Machine-learning estimates, not calculations

Compound; Symmetry; System; Method; Migration barrier [eV]
Ge; Fd-3m; Pd migration by the interstitial mechanism, diamond-cubic, charge +1; ML-HSE06; 0.15
monoclinic ZrO2; -; arsenic interstitial migration, charge state +1; surrogate r²SCAN; 2.72
tetragonal SnO; -; sulfur interstitial migration, charge state -2; ML-r²SCAN; 0.43
orthorhombic YF3; -; copper interstitial migration, charge state +1; ML-predicted r²SCAN; 1.02
cuprite Cu2O; -; germanium interstitial migration, charge state 0; surrogate HSE06; 0.55
rutile TiO2; -; gallium interstitial migration, charge state +1; ML-predicted r²SCAN; 0.89
bixbyite Y2O3; -; chlorine interstitial migration, charge state +3; surrogate r²SCAN; 1.98
zinc-blende BN; -; diffusion of the Cl(N)-V(N) complex, charge state +3; ML-predicted r²SCAN; 5.95
diamond-cubic Si; -; yttrium interstitial migration, charge state +1; ML-r²SCAN; 1.57
In2O3; Ia-3; W migration by the vacancy mechanism, bixbyite, on In's site, paired with a vacancy of In, charge 0; ML-r²SCAN; 3.38
garnet Y3Al5O12; -; calcium interstitial migration, charge state +2; surrogate HSE06; 1.1
4H-SiC; -; diffusion of the Sn(C)-V(C) complex, charge state -2; surrogate r²SCAN; 4.58
zinc-blende ZnS; -; copper interstitial migration, charge state 0; estimated r²SCAN; 0.4
bulk 2H-WS2; -; chromium interstitial migration, charge state +1; ML-predicted r²SCAN; 0.96
zinc-blende ZnTe; -; ruthenium interstitial migration, charge state +1; ML-r²SCAN; 0.82
zinc-blende BAs; -; zirconium interstitial migration, charge state +1; ML-HSE06; 2.93
fcc Pt; -; diffusion of the Ag(Pt)-V(Pt) complex; ML-estimated r²SCAN; 1.4
rock-salt ZrN; -; diffusion of the Mg(Zr)-V(Zr) complex; ML-estimated r²SCAN; 3.66
hexagonal La2O3; -; cobalt interstitial migration, charge state +3; surrogate r²SCAN; 1.42
zinc-blende CdTe; -; helium interstitial migration, charge state 0; ML-estimated HSE06; 0.55
orthorhombic Si2N2O; -; manganese interstitial migration, charge state +3; ML-predicted HSE06; 0.62
zinc-blende GaSb; -; hafnium interstitial migration, charge state +4; surrogate r²SCAN; 1.82
rhombohedral LaAlO3; -; hafnium interstitial migration, charge state +4; ML-predicted HSE06; 2.84
corundum Al2O3; -; chromium interstitial migration, charge state +1; estimated r²SCAN; 3.18
zircon-type HfSiO4; -; diffusion of the Se(O)-V(O) complex, charge state 0; ML-predicted r²SCAN; 4.07
bixbyite Sc2O3; -; diffusion of the Fe(Sc)-V(Sc) complex, charge state -3; estimated r²SCAN; 2.27